Machine-learning estimates, not calculations

La substituting Si and migrating via a Si vacancy [0] in SiC (P63mc) (4H) was studied in estimated r2SCAN, where its energy barrier for diffusion (excluding formation) equals 5.12 eV.
Within surrogate r2SCAN, the +1 state of Nb_int in SiGe, ordered as zinc blende (the real alloy is random) is found to have an energy barrier for diffusion (excluding formation) of 1.86 eV.
A nearest-neighbor pair of an O_i interstitial and aluminum on the silicon site in β-Si3N4 was studied in ML-estimated HSE06 (remark: shallow levels aren't counted), where its thermodynamic +1/0 level above the valence band equals 0.15 eV.
Within surrogate HSE06, Ca on Zr's site next to In on Zr's site in monoclinic ZrO2 (remark: shallow levels aren't counted) is found to have a transition level below conduction band (0/-1) of 4.37 eV.
A P_Mo substitution paired with substitutional yttrium on the molybdenum sublattice in 2H-MoS2 (P63/mmc) was studied in ML-estimated HSE06 (remark: shallow levels aren't counted), where its thermodynamic -1/-2 level above the valence band equals 0.64 eV.
Substitutional Ba on the Ga site immediately neighbouring H at an interstitial site in wurtzite GaN (P63mc) was studied in estimated HSE06, where its binding energy, neutral complex from neutral partners equals 3.73 eV.
Within ML-predicted HSE06, S on C's site next to interstitial Ni in cubic diamond (C) is found to have a binding energy (positive if they attract) (S_C(+2) + Ni_i(0) → S_C–Ni_i(+2)) of 0.14 eV.
Interstitial Ta, q = +5 in rutile TiO2 was studied in ML-HSE06, where its migration barrier equals 1.36 eV.
An interstitial Al atom immediately neighbouring a single Be atom replacing Al in α-Al2O3 was studied in ML-predicted HSE06, where its pair binding energy at total charge +2 equals 2.95 eV.
Within surrogate r2SCAN, Se migration by the vacancy mechanism in AlAs (F-43m) (zinc-blende, on As's site, paired with a vacancy of As, charge 0) is found to have a hopping barrier for long-range diffusion of 2.66 eV.
Within surrogate HSE06, the Sn-on-Ga substitution as a nearest neighbour of an extra Ga atom between lattice sites in β-Ga2O3 (remark: shallow levels aren't counted) is found to have a transition level above valence band (+2/0) of 4.18 eV.
The nearest-neighbour configuration of the Mo_Si substitutional defect and the Ag-on-Si substitution in diamond cubic Si (Fd-3m) was studied in estimated HSE06, where its fixed-charge binding energy for Ag_Si(0) + Mo_Si(+2) → Ag_Si–Mo_Si(+2) equals 1.02 eV.
Within surrogate HSE06, a Cu_i interstitial beside W substituting for Ga in zinc-blende GaP is found to have a charge-conserving binding energy for W_Ga(-1) + Cu_i(+1) → W_Ga–Cu_i(0) of 0.95 eV.
Ti on interstitial sites, q = 0 in orthorhombic Si2N2O was studied in ML-predicted HSE06, where its diffusion barrier equals 0.79 eV.
S hopping via vacancies in ZnSe (F-43m) (zinc-blende, on Se's site, paired with a vacancy of Se, charge +2) was studied in ML-predicted HSE06, where its long-range migration barrier equals 1.47 eV.
A complex of Re occupying one Hf site and Y substituting for Hf at nearest-neighbour separation in polar orthorhombic HfO2 was studied in ML-predicted HSE06, where its binding energy evaluated at mid-gap equals 0.24 eV.
The B_W substitutional defect immediately neighbouring one N atom in place of a host Se atom in bulk 2H-WSe2 was studied in estimated HSE06 (remark: shallow levels aren't counted), where its -1/-2 thermodynamic level (from VBM) equals 0.69 eV.
Interstitial P in the +5 charge state in wurtzite BeO was studied in ML-estimated r2SCAN, where its kinetic barrier to long-range diffusion equals 3.54 eV.
Within surrogate HSE06, the Be_Si-Hf_Si complex in α-quartz SiO2 (P3221) is found to have a binding energy of the complex formed via Be_Si(-1) + Hf_Si(0) → Be_Si–Hf_Si(-1) of 0.58 eV.
Within ML-estimated HSE06, the Fe_Zr-Li_Zr pair in Hf0.5Zr0.5O2 in hafnia's polar orthorhombic form, with Hf and Zr in alternate (001) planes is found to have an energy lowering upon pairing, Fe_Zr(-1) + Li_Zr(-1) → Fe_Zr–Li_Zr(-2) of 0.39 eV.
Within ML-predicted HSE06, Ge on La's site next to Zr on Al's site in rhombohedral LaAlO3 (R-3c) (remark: shallow levels aren't counted) is found to have a (0/-2) level measured from the valence band maximum of 4.75 eV.
A Re atom occupying a Ca site next to Sr on the Ca site in fluorite CaF2 was studied in ML-HSE06, where its binding energy of the complex formed via Re_Ca(0) + Sr_Ca(0) → Re_Ca–Sr_Ca(0) equals 0.18 eV.
Within ML-predicted HSE06, O on the S sublattice and the B_Zn substitutional defect side by side in zinc-blende ZnS is found to have a binding energy (positive if they attract) (B_Zn(-1) + O_S(0) → B_Zn–O_S(-1)) of 0.45 eV.
A single Cu interstitial with the Al_Zn substitutional defect as its nearest neighbour in wurtzite ZnO (P63mc) was studied in estimated HSE06, where its binding energy when E_F lies at mid-gap equals -0.55 eV.
Within surrogate r2SCAN, chromium migration by the interstitial mechanism in SnO2 (P42/mnm) (rutile, charge +1) is found to have a kinetic barrier to long-range diffusion of 0.34 eV.
Within ML-predicted HSE06, Mn on the Al sublattice immediately neighbouring a single Co interstitial in wurtzite AlN (P63mc) is found to have a pair binding energy at total charge +2 of 0.72 eV.
One C atom in place of a host O atom and an empty Mg lattice site on neighbouring sites in B1 MgO was studied in surrogate HSE06, where its fixed-charge binding energy (q = 0) equals 3.6 eV.
Interstitial N atoms with charge +1 in Y3Al5O12 (Ia-3d) (garnet) was studied in estimated r2SCAN, where its migration energy equals 1.22 eV.
Within ML-HSE06, a nearest-neighbor pair of substitutional Zn on the In sublattice and a P atom occupying an In site in bixbyite In2O3 (remark: shallow levels aren't counted) is found to have a +2/+1 charge-state transition energy above the VBM of 0.5 eV.
C on P's site next to Mn on In's site in cubic InP (F-43m) was studied in ML-HSE06, where its neutral-state association energy equals 0.7 eV.
As_Sc–V_Sc pair [-1] in Sc2O3 (Ia-3) (bixbyite) was studied in surrogate HSE06, where its kinetic barrier to long-range diffusion equals 2.64 eV.
The 1NN complex of B at a site normally held by Ge with a single Ti atom replacing Ge in rutile GeO2 (P42/mnm) was studied in ML-HSE06, where its binding energy for all-neutral constituents equals 0.2 eV.